orthorhombic Sr2SiSe4 (Pnma, No. 62), selenium self-interstitial (Se_i) | ML-r2SCAN+rVV10 with HSE06 band edges (remark: further charges may be stable) | (0/+) defect level below the bottom of the conduction band 2.91 eV
BaSe (Immm), F on Se's site | ML-HSE06 (remark: further charges may be stable) | (0/+) defect level below the bottom of the conduction band 0.07 eV
Ba5Pd2O9 (P321), Y on Ba's site | ML-r2SCAN with HSE06 band edges (remark: further charges may be stable) | (0/+) defect level below the bottom of the conduction band 1.13 eV
cubic In3GaO6 (Ia-3, No. 206), tin incorporated on the indium sublattice (SnIn) | ML-DD-RSH-CAM (remark: further charges may be stable) | (0/+) defect level below the bottom of the conduction band 0.24 eV
rhombohedral FrK2Cu3P2 (R-3m, No. 166), potassium self-interstitial (K_i) | ML-HSE06 (remark: further charges may be stable) | (0/+) defect level below the bottom of the conduction band 0.00 eV
rhombohedral GaYO3 (R32, No. 155), fluorine incorporated on the oxygen sublattice (FO) | ML-r2SCAN with HSE06 band edges (remark: further charges may be stable) | (0/+) defect level below the bottom of the conduction band 0.31 eV
CaTiO3 (R-3), Mn on Ca's site | ML-r2SCAN with HSE06 band edges (remark: further charges may be stable) | (0/+) defect level below the bottom of the conduction band 2.64 eV
rhombohedral Li7TaO6 (R3, No. 146), nickel incorporated on the lithium sublattice (NiLi) | ML-r2SCAN with HSE06 band edges (remark: further charges may be stable) | (0/+) defect level below the bottom of the conduction band 2.65 eV
ErNbO4 (C2/c), interstitial Er | ML-r2SCAN with HSE06 band edges (remark: further charges may be stable; 4f levels left out) | (0/+) defect level below the bottom of the conduction band 1.03 eV
rhombohedral SrCaNBr (R3m, No. 160), silicon incorporated on the nitrogen sublattice (SiN) | ML-r2SCAN+rVV10 with HSE06 band edges (remark: further charges may be stable) | (0/+) defect level below the bottom of the conduction band 1.66 eV
orthorhombic Rb2LiTiSb2 (Ibam, No. 72), tungsten incorporated on the antimony sublattice (WSb) | ML-r2SCAN+rVV10 with HSE06 band edges (remark: further charges may be stable) | (0/+) defect level below the bottom of the conduction band 1.24 eV
monoclinic Ca3Sc2As4 (C2/c, No. 15), scandium on the calcium site (ScCa) | ML-DD-RSH-CAM (remark: further charges may be stable) | (0/+) defect level below the bottom of the conduction band 0.23 eV